{"compound": "a-Al23S77 (at.%)", "method": "ML-r²SCAN with HSE06's shift", "remark": "a learned potential made the glass; this method failed a lab check", "estimated Tauc gap [eV]": 2.51}
{"compound": "amorphous La45C36Co11Zr8 oxide", "method": "ML-r²SCAN with HSE06's shift", "remark": "a learned potential made the glass; this method failed a lab check", "estimated Tauc gap [eV]": 4.97}
{"compound": "amorphous Y22Se78", "method": "ML-r²SCAN with HSE06's shift", "remark": "a learned potential made the glass; this method failed a lab check", "estimated Tauc gap [eV]": 1.68}
{"compound": "a-Ta2O5–GeO2–Nb2O5 (71.9 mol% Ta2O5, 24.6 mol% GeO2, 3.5 mol% Nb2O5)", "method": "ML-r²SCAN with HSE06's shift", "remark": "a learned potential made the glass; this method failed a lab check", "estimated Tauc gap [eV]": 4.67}
{"compound": "a-Zr30W29As12Se29 (at.%)", "method": "ML-r²SCAN with HSE06's shift", "remark": "a learned potential made the glass; this method failed a lab check", "estimated Tauc gap [eV]": 2.42}
{"compound": "amorphous Hf52Al36Si12 oxynitride with 30% N", "method": "ML-r²SCAN with HSE06's shift", "remark": "a learned potential made the glass; this method failed a lab check", "estimated Tauc gap [eV]": 4.08}
{"compound": "a-Si0.72Al0.19Ta0.09O0.78N0.78", "method": "ML-r²SCAN with HSE06's shift", "remark": "a learned potential made the glass; this method failed a lab check", "estimated Tauc gap [eV]": 4.06}
{"compound": "a-GeO2–ZrO2–Ta2O5–Bi2O3 (65.2 mol% GeO2, 26.1 mol% ZrO2, 4.9 mol% Ta2O5, 3.8 mol% Bi2O3)", "method": "ML-r²SCAN with HSE06's shift", "remark": "a learned potential made the glass; this method failed a lab check", "estimated Tauc gap [eV]": 4.92}
{"compound": "a-La2O3–ZrO2 (63.9 mol% La2O3, 36.1 mol% ZrO2)", "method": "ML-r²SCAN with HSE06's shift", "remark": "a learned potential made the glass; this method failed a lab check", "estimated Tauc gap [eV]": 5.05}
{"compound": "amorphous Ge9Te76Se15", "method": "ML-r²SCAN with HSE06's shift", "remark": "a learned potential made the glass; this method failed a lab check", "estimated Tauc gap [eV]": 0.63}
{"compound": "a-In2O3–GeO2–WO3–Ga2O3 (37 mol% In2O3, 36.2 mol% GeO2, 18.8 mol% WO3, 8 mol% Ga2O3)", "method": "ML-r²SCAN with HSE06's shift", "remark": "a learned potential made the glass; this method failed a lab check", "estimated Tauc gap [eV]": 3.43}
{"compound": "a-In2O3–Al2O3–ZnO (64.2 mol% In2O3, 19.3 mol% Al2O3, 16.5 mol% ZnO)", "method": "ML-r²SCAN with HSE06's shift", "remark": "a learned potential made the glass; this method failed a lab check", "estimated Tauc gap [eV]": 2.37}